glassy Al0.54Zr0.23Hf0.23O1.73; ML-r2SCAN+rVV10 (remark: a learned potential made the glass); mass density (ρ) 5.51 g/cm^3
1L GaS/Sn(100); ML-r2SCAN+rVV10; unrelaxed work of separation W_sep 0.30 J/m2
Ba3Li2S4 in P-1, at 300 K; ML-r2SCAN+rVV10; lattice thermal conductivity κ_l in the absence of isotopic disorder 2.08 W/mK
Cr5B4 in P4/m, (100) surface; ML-DFT-r2SCAN; E_surf 3.28 J/m2
monoclinic Cs2Mg2Te3 in C2/m; ML-r2SCAN+rVV10; effective hole mass 1.25 m0
C8H13NO6 in P21, (10-1) surface; ML-r2SCAN+rVV10; E_vac − E_VBM 5.92 eV
(0 1 0) triclinic Pb2Te4O11 surface in P-1, from the bulk band edges; ML-DFT-r2SCAN; E_vac − E_VBM 6.06 eV
Y3O3(OH)Se in C2, H on Y's site; ML-r2SCAN with HSE06 band edges (remark: further charges may be stable); E(+1/0) - E_VBM 0.54 eV
rhombohedral Be3B13N15 in R3m, missing B atom; ML-DFT-HSE06 (remark: further charges may be stable); E(0/-1) - E_VBM 1.06 eV
(1 0 0) triclinic C15H11ClN4 surface in P-1; ML-r2SCAN+rVV10; E_vac − E_VBM 5.23 eV
glassy La0.71Si0.19Ti0.1O1.65; ML-r2SCAN+rVV10 (remark: a learned potential made the glass); mass density (ρ) 5.55 g/cm^3
rhombohedral Na6UO6 in R-3m; ML-DFT-r2SCAN; modulus of rigidity 30.5 GPa
orthorhombic Y6Al5Sb in Cmmm; ML-DFT-r2SCAN; plasma energy ħω_p 3.07 eV
TiZn in P4/mmm, (101) surface; ML-DFT-r2SCAN; vacuum work function 4.36 eV
β-AlGaO3/β-Al1.5Ga0.5O3 on β-Al0.75In0.5Ga0.75O3(−201); an ML model of a dielectric-dependent hybrid + spin-orbit coupling (remark: this method failed a lab check); valence band step from β-Al1.5Ga0.5O3 to β-AlGaO3 0.19 eV
monoclinic CoZnSnIrSbO8 in P2; ML-DFT-HSE06; ΔE_f -1.32 eV per atom